According to ML-HSE, a substitutional Sb impurity at the Se site (SbSe) in trigonal magnesium cadmium selenide MgCdSe2 [P3m1, trigonal] (remark: further charges may be stable) has a charge-state transition level (0/1−) referenced to the VBM of 1.2 eV. At the ML-r2SCAN with HSE06 band edges level, the Sb vacancy (VSb) in monoclinic Ra8Sb4O17 [Cm, monoclinic] (remark: further charges may be stable) shows a charge-state transition level (0/1−) referenced to the VBM of 1.1 eV. At the ML-HSE level, H at an interstitial site (H_i) in trigonal Li2PtI6O18 [P3, trigonal] (remark: further charges may be stable) shows a charge-state transition level (0/1−) referenced to the VBM of 2.7 eV. At the ML-HSE level, Ga vacancy in InGaAg2Sn2Se6 [I-4] (remark: further charges may be stable) shows a charge-state transition level (0/1−) referenced to the VBM of 0.1 eV. At the ML-DD-RSH-CAM level, a substitutional Al impurity at the Hf site (AlHf) in tetragonal hafnium tin oxide Hf2SnO6 [P42/mnm, tetragonal] (remark: further charges may be stable) shows a charge-state transition level (0/1−) referenced to the VBM of 1.8 eV. According to ML-DD-RSH-CAM, a substitutional C impurity at the In site (CIn) in monoclinic indium aluminum nitride InAl3N4 [Cm, monoclinic] (remark: further charges may be stable) has a charge-state transition level (0/1−) referenced to the VBM of 3.9 eV. At the ML-HSE level, a substitutional Gd impurity at the Zr site (GdZr) in β-ZrNI (remark: further charges may be stable; 4f levels left out) shows a charge-state transition level (0/1−) referenced to the VBM of 0.0 eV. At the ML-r2SCAN with HSE06 band edges level, the Be vacancy (VBe) in tetragonal silver beryllium tin oxide Ag2BeSnO4 [I-4, tetragonal] (remark: further charges may be stable) shows a charge-state transition level (0/1−) referenced to the VBM of 0.9 eV. At the ML-r2SCAN with HSE06 band edges level, a substitutional Cr impurity at the Zn site (CrZn) in orthorhombic ZnCu2GeSe2S2 [Pmn21, orthorhombic] (remark: further charges may be stable) shows a charge-state transition level (0/1−) referenced to the VBM of 1.3 eV. According to ML-r2SCAN+rVV10 with HSE06 band edges, a substitutional Li impurity at the Sr site (LiSr) in cubic strontium selenide SrSe [Fm-3m, cubic] (remark: further charges may be stable) has a charge-state transition level (0/1−) referenced to the VBM of 0.5 eV. According to ML-HSE, Ni on S's site in Ca2P2S6 [P21/c] (remark: further charges may be stable) has a charge-state transition level (0/1−) referenced to the VBM of 2.6 eV. According to ML-HSE, Ag on In's site in Ag2InLaO4 [P-3m1] (remark: further charges may be stable) has a charge-state transition level (0/1−) referenced to the VBM of 1.1 eV. According to ML-HSE, antisite Cd on the S sublattice (CdS) in triclinic copper cadmium indium sulfide CuCd3InS5 [P1, triclinic] (remark: further charges may be stable) has a charge-state transition level (0/1−) referenced to the VBM of 1.7 eV. At the ML-HSE level, O vacancy in Ba7Zr(BO3)6 [R-3] (remark: further charges may be stable) shows a charge-state transition level (0/1−) referenced to the VBM of 5.3 eV. According to ML-DD-RSH-CAM, a substitutional B impurity at the S site (BS) in triclinic OS [P1, triclinic] (remark: further charges may be stable) has a charge-state transition level (0/1−) referenced to the VBM of 2.9 eV. At the ML-DD-RSH-CAM level, a substitutional Mn impurity at the Ga site (MnGa) in tetragonal GaInCuAgTe4 [I-4, tetragonal] (remark: further charges may be stable) shows a charge-state transition level (0/1−) referenced to the VBM of 0.1 eV. At the ML-r2SCAN+rVV10 with HSE06 band edges level, a substitutional Mg impurity at the Ga site (MgGa) in cubic gallium aluminum arsenide Ga7AlAs8 [F-43m, cubic] (remark: further charges may be stable) shows a charge-state transition level (0/1−) referenced to the VBM of 0.0 eV. According to ML-r2SCAN with HSE06 band edges, antisite Cd on the S sublattice (CdS) in trigonal magnesium cadmium sulfide MgCd4S5 [P3m1, trigonal] (remark: further charges may be stable) has a charge-state transition level (0/1−) referenced to the VBM of 2.6 eV. According to ML-r2SCAN+rVV10 with HSE06 band edges, a substitutional N impurity at the Se site (NSe) in tetragonal magnesium cadmium zinc selenide MgCdZn2Se4 [I-42m, tetragonal] (remark: further charges may be stable) has a charge-state transition level (0/1−) referenced to the VBM of 0.3 eV. At the ML-DD-RSH-CAM level, a substitutional C impurity at the P site (CP) in tetragonal In3AgP2Se2 [P-4m2, tetragonal] (remark: further charges may be stable) shows a charge-state transition level (0/1−) referenced to the VBM of 0.1 eV. According to ML-DD-RSH-CAM, a substitutional Al impurity at the Si site (AlSi) in monoclinic CdSiAsP [Cc, monoclinic] (remark: further charges may be stable) has a charge-state transition level (0/1−) referenced to the VBM of 0.0 eV. At the ML-r2SCAN with HSE06 band edges level, a substitutional K impurity at the Ba site (KBa) in monoclinic Ba3Si4P6 [P21/m, monoclinic] (remark: further charges may be stable) shows a charge-state transition level (0/1−) referenced to the VBM of 0.1 eV. According to ML-r2SCAN with HSE06 band edges, Fe on Sc's site in Sc2O3 [Ia-3] (remark: further charges may be stable) has a charge-state transition level (0/1−) referenced to the VBM of 3.6 eV. At the ML-HSE level, a substitutional Ho impurity at the Zr site (HoZr) in cubic ZrOS (remark: further charges may be stable; 4f levels left out) shows a charge-state transition level (0/1−) referenced to the VBM of 0.2 eV. At the ML-HSE level, a substitutional Mg impurity at the Al site (MgAl) in monoclinic copper gallium aluminum selenide Cu3GaAl2Se6 [C2, monoclinic] (remark: further charges may be stable) shows a charge-state transition level (0/1−) referenced to the VBM of 0.1 eV. According to ML-HSE, antisite Se on the Ag sublattice (SeAg) in orthorhombic silver titanium selenide Ag8TiSe6 [Pmn21, orthorhombic] (remark: further charges may be stable) has a charge-state transition level (0/1−) referenced to the VBM of 0.7 eV. At the ML-HSE level, a substitutional Ga impurity at the Ge site (GaGe) in tetragonal Al2ZnGeN4 [I-42m, tetragonal] (remark: further charges may be stable) shows a charge-state transition level (0/1−) referenced to the VBM of 0.6 eV. According to ML-r2SCAN with HSE06 band edges, C on O's site in Y6SeO12 [R-3] (remark: further charges may be stable) has a charge-state transition level (0/1−) referenced to the VBM of 3.1 eV. At the ML-r2SCAN with HSE06 band edges level, antisite S on the Si sublattice (SSi) in orthorhombic Mg2SiS4 [Pnma, orthorhombic] (remark: further charges may be stable) shows a charge-state transition level (0/1−) referenced to the VBM of 2.2 eV. At the ML-HSE level, a substitutional B impurity at the Si site (BSi) in monoclinic Mg4SiN4 [P21/c, monoclinic] (remark: further charges may be stable) shows a charge-state transition level (0/1−) referenced to the VBM of 0.9 eV. At the ML-r2SCAN+rVV10 with HSE06 band edges level, Al on Sn's site in Cu2CdSnTeSe3 [Cm] (remark: further charges may be stable) shows a charge-state transition level (0/1−) referenced to the VBM of 0.0 eV. According to ML-HSE, the O vacancy (VO) in triclinic SnPO3Cl3 [P-1, triclinic] (remark: further charges may be stable) has a charge-state transition level (0/1−) referenced to the VBM of 4.2 eV.